Estimates, from a fitted model

Columns: ML-estimated Young's modulus [GPa]; ML-estimated bulk modulus [GPa]
C1 Mo1 = 546 350
Zr0.9Hf0.1N0.935 = 390 230
Lu0.98Ti0.98V0.04C1.8B0.2 = 280 180
Gd3 Sb20 = 57 47
Mn0.05Sc0.95NiGe = 170 130
Ca3 Co1 (Pm-3m) = 28 26
C2 Ni3 (Pnma) = 200 220
B3 Co1 Ta1 V1 = 480 290
CdLiSe3In = 39 40
YGe3 = 110 78
TaSi1.96Ge0.04 = 360 190
Hf1 O1 (Fm-3m) = 270 220
H1 Li5 N8 P4 = 160 90
TiC0.688Mg0.172N0.1 = 310 180
InCu = 90 80
Tm3Mn2C6 = 220 150
Ce0.6Y0.4 = 36 26
B4 Mo1 = 538 250
Hf0.4Ge0.6 = 180 130
Y2NiGe2 = 140 100
Sc0.5Yb1.5Si2O7 = 190 160
Hf2 Lu2 O7 = 240 180
Ti2AlC0.25N0.75 (P63/mmc) = 290 170
Cu0.85K0.15BiSiO = 56 53
F = 9 4.0
Rh0.4Ti0.6C0.99 (Fm-3m) = 300 250
Li2NiB4As2Se11 = 34 26
Nd4Mn1.55Ag1.24Au0.01Ge4 = 110 80
NbCo1.9C0.1 = 290 230
Ca3Se0.8H7.2 (P-31m) = 79 44
Mn1 Pt2 Sb1 = 79 150
Ba0.92Ni4Sb7.14Sn4.86 = 110 80